CGeSc2Y (space group P4/mmm, No. 123) was studied in ML-r2SCAN, where its interband part of Im ε(ω) at a photon energy of 5 eV equals 8.37.

manganese monosilicide (space group P213, No. 198) was studied in ML-r2SCAN, where its F_vib(50 K) equals 51.0 meV per atom.